We used a machine-learned model to estimate what the named method would give for every value below; these are not calculations or measurements. Some random noise has been added.

In the case of the iridium(111)/potassium chloride (001) (rock salt type) stack with 8.2 atoms/nm² of sulfur between the layers (remark: this method failed a lab check: a work of adhesion's change between two substrates), the relaxed adhesion energy (work per area to split the interface, minimized over which surface keeps the impurity) from estimated r2SCAN+rVV10 is 0.4 J m⁻².
Using estimated DFT-r2SCAN, we find that the relaxed adhesion energy (work per area to split the interface, minimized over which surface keeps the impurity) for alumina(100) (β-gallia structure) covered first with 8.2 fluorine atoms per square nanometre and then with antimony(0001) (remark: not checked against measurements) is 0.2 J m⁻².
This section concerns silicon carbide (110) (zinc blende structure) covered first with an amount of carbon equivalent to 0.28 ML and then with nickel(001) (remark: not checked against measurements), whose relaxed adhesion energy (work per area to split the interface, minimized over which surface keeps the impurity) in estimated DFT-r2SCAN is 2.7 J m⁻².
The value we adopt for the estimated r2SCAN+rVV10 separation energy per unit area (after relaxation, impurity kept on the side that minimizes the energy) of chromium(110) on sodium fluoride (001) (rock salt type) with 11.2 boron atoms per square nanometre where the two meet (remark: this method failed a lab check: a work of adhesion's change between two substrates) is about 0.51 J m⁻².
System: the molybdenum(110)/Ti-terminated lead titanate (100) (tetragonal perovskite type) stack with 10.7 atoms/nm² of aluminum between the layers (remark: not checked against measurements); functional: estimated DFT-r2SCAN; work of separation (relaxed, with the impurity staying on whichever surface gives the lower energy): 1.62 J m⁻².
If estimated DFT-r2SCAN is used for a film of rhenium(0001) on Pb-terminated lead titanate (100) (tetragonal perovskite type) with fluorine at a dose of 2.3e14 cm^-2 at the interface (remark: not checked against measurements), the resulting relaxed separation energy per unit area is 0.45 J m⁻².
Estimated r2SCAN+rVV10 | an interface holding 1.0e15 atoms/cm² of titanium between thallium(0001) and O-terminated PtCoO₂(0001) (delafossite type) (remark: this method has passed no lab check, and failed one on pairs that react) | relaxed interfacial work of separation | 1.5 J m⁻²
The estimated r2SCAN+rVV10 data give the work of separation for the barium(110)/lanthanum hexaboride (111) (calcium hexaboride type) interface after the addition of 8.7e14 atoms/cm² of hydrogen (remark: this method has passed no lab check, and failed one on pairs that react) as about 1.0 J m⁻².
The short answer is that the estimated r2SCAN+rVV10 impurity-modified work of separation for iridium(001) bonded to sodium fluoride (001) (rock salt type) with aluminum at 11.7 atoms per nm² in between (remark: this method failed a lab check: a work of adhesion's change between two substrates) is about 0.61 J m⁻².
According to estimated DFT-r2SCAN, the work of separation for the indium(101)/zirconium carbide (001) (rock salt type) stack with fluorine at 1.08 monolayer coverage between the layers (remark: not checked against measurements) equals about 1.31 J m⁻².
The estimated DFT-r2SCAN prediction for the relaxed separation energy per unit area of an overlayer of nickel(111) on zinc aluminate (001) (spinel type) with carbon impurities at 3.8e14 cm⁻² at the buried interface (remark: not checked against measurements) is 1.2 J m⁻².
Q: What is the estimated r2SCAN+rVV10 work of separation (relaxed separated slabs minus the joined interface, per unit area, with the impurity on its preferred side) for the silver(111)/Ca-terminated calcium titanate (010) (orthorhombic perovskite type) junction incorporating 4.3 silicon atoms per square nanometre (remark: this method failed a lab check: a work of adhesion's change between two substrates)? A: 1.34 J m⁻².
The estimated r2SCAN+rVV10 work of adhesion (energy per area to part the interface into relaxed surfaces, leaving the impurity where the energy is lower) for the scandium(0001)-on-TiSi-terminated pentatitanium trisilicide (0001) (Mn5Si3 type) interface carrying an amount of oxygen equivalent to 0.94 ML (remark: this method has passed no lab check, and failed one on pairs that react) is about 1.89 J m⁻².
